All results below come from a machine-learned surrogate that estimates what the named method would give; none is a calculation or measurement. Some random noise has been added.

Note on a single Bi atom replacing Si at the boundary between Si (001) and a film of GdSi2 (ThSi2 type) (remark: an idealized interface): interface segregation energy (lowest-energy interface site minus semiconductor bulk site) with ML-estimated r2SCAN is -2.06 eV.
Entry for an interface between Bi and Si (001) containing Al at an interstitial site (remark: an idealized interface): ML-estimated r2SCAN segregation energy per dopant atom = -1.8 eV.
If ML-estimated r2SCAN is used for C at an interstitial site at the junction of Cd (hcp) and Si (110) (remark: an idealized interface), the resulting segregation energy per atom (most stable interface position minus a position inside the semiconductor) is -1.81 eV.
Modelling N at a site normally held by Si located at the SiGe (001)/Rh2Ge boundary (remark: an idealized interface) with ML-estimated r2SCAN, one finds that the bulk-to-interface transfer energy (dopant energy at the best interface site minus that in the semiconductor) is -2.2 eV.
The value we adopt for the ML-estimated r2SCAN interfacial segregation energy (energy at the preferred interface site, taking the semiconductor interior as zero) of substitutional In at the Nb3Ir/Si (111) interface (remark: an idealized interface) is about -1.3 eV.
Here the dopant segregation energy (positive if the dopant prefers the semiconductor interior to every interface site) for S substituting for Si at the boundary between Si (001) and a film of LaZn (remark: an idealized interface) is given by ML-estimated r2SCAN as -4.65 eV.
This section concerns a-AlLaO3 on Ge (001) with the W_i defect at the interface (remark: an idealized interface; a learned potential made the glass), whose interfacial segregation energy (energy at the preferred interface site, taking the semiconductor interior as zero) in ML-estimated r2SCAN is -1.3 eV.
Entry for the Ru interstitial at the interface of Si (110) with an overlayer of Ti (remark: an idealized interface): ML-estimated r2SCAN interface segregation energy (referenced to the dopant inside the semiconductor, negative if the best interface site attracts it) = -2.3 eV.
Modelling Al at a site normally held by Si at the junction of TiIr and Si (110) (remark: an idealized interface) with ML-estimated r2SCAN, one finds that the segregation energy per dopant atom is -1.25 eV.
ML-estimated r2SCAN puts the segregation energy (minimum dopant energy over interface sites minus its energy within the semiconductor) for Be substituting for Si sitting between the Lu film and the Si (001) surface (remark: an idealized interface) at -2.41 eV.
What does ML-estimated r2SCAN give for the solute segregation energy (energy with the dopant at its preferred interface site less that with it in the semiconductor) of Bi at a site normally held by Si at the interface between WC and Si (001) (remark: an idealized interface)? -0.86 eV.
Within ML-estimated r2SCAN, the bulk-to-interface transfer energy (dopant energy at the best interface site minus that in the semiconductor) for Ge on the Si sublattice at the NbPt2/Si (111) interface (remark: an idealized interface) comes to about 0.0 eV.
Property: dopant segregation energy (positive if the dopant prefers the semiconductor interior to every interface site); system: the Cu interstitial at the interface that Si (111) forms with Gd5Si3 (relaxed from COD 1533596) (remark: an idealized interface); ML-estimated r2SCAN value: -1.2 eV.
Note on an extra Pt atom between lattice sites placed at the YIn3-on-Si (001) interface (remark: an idealized interface): dopant segregation energy (best interface site relative to the semiconductor interior, negative if the interface is preferred) with ML-estimated r2SCAN is -3.6 eV.
Result for interstitial Zr at the Si (110) face beneath a layer of La2Ni3 (remark: an idealized interface), ML-estimated r2SCAN level, segregation energy (energy change on moving the dopant from inside the semiconductor to its most stable interface site): -2.11 eV.
